{"formula": "graphite–PdSe2 monolayer interface", "xc": "ML-r²SCAN+rVV10 with HSE06 band edges", "remark": "this method failed a lab check", "electron injection barrier [eV]": 0.99}
{"formula": "LaScO3/SrSn0.5Ti0.5O3 heterojunction, strained to BaSnO3 (001)", "xc": "an ML model of a dielectric-dependent hybrid with spin–orbit coupling", "remark": "this method failed a lab check", "valence-band edge of LaScO3 above that of SrSn0.5Ti0.5O3 [eV]": 0.15}
{"formula": "monolayer InSe on TaN(100)", "xc": "ML-r²SCAN+rVV10 with HSE06 band edges", "remark": "this method failed a lab check", "electron injection barrier [eV]": 0.59}
{"formula": "Cs2WS4", "sg": "Pnma", "xc": "ML-DFT-HSE06", "estimated energy gap [eV]": 3.00}
{"formula": "Er12Os7", "sg": "P-3", "xc": "ML-DFT-r2SCAN", "elastic shear modulus [GPa]": 35.0}
{"formula": "a-Al2O3 with a GaNb metal gate", "xc": "ML-DFT-r2SCAN", "remark": "a learned potential made the glass; this method failed a lab check", "effective workfunction Φ_eff [eV]": 4.17}
{"formula": "C8H18N2O4", "sg": "C2/m", "xc": "ML-r²SCAN+rVV10", "effective mass of holes [m₀]": 6.5}
{"formula": "NpPd7", "sg": "Fm-3m", "xc": "ML-DFT-r2SCAN", "Drude plasma energy ħΩ_p [eV]": 3.61}
{"formula": "tetragonal Sr3In2Ru2O9", "sg": "P4_2/mnm, No. 136", "case": "V_O⁰, O-rich", "xc": "ML-DFT-HSE06", "E_f [eV]": 3.81}
{"formula": "orthorhombic Cu8GeS6", "sg": "Pmn2_1, No. 31", "xc": "ML-DFT-r2SCAN", "effective mass of holes [m₀]": 1.70}
{"formula": "CdSiN2", "sg": "I-42d", "case": "interstitial As", "xc": "an ML model of the study of a defect (r²SCAN, against HSE06's band edges)", "remark": "further charges may be stable", "energy of formation of the defect with the Fermi energy at the gap centre, in the growth limit that favours it [eV]": 6.83}
{"formula": "tetragonal indium (In)", "sg": "I4/mmm, No. 139", "case": "dilute-limit P incorporation", "xc": "ML-DFT-r2SCAN", "enthalpy of dissolution of the solute from its elemental form [eV]": 0.86}